Values estimated by a neural network for possibly hypothetical materials.

[ML-r2SCAN+U] NiU2O6 (space group P321, No. 150): second-order elastic constant C13 = 125 GPa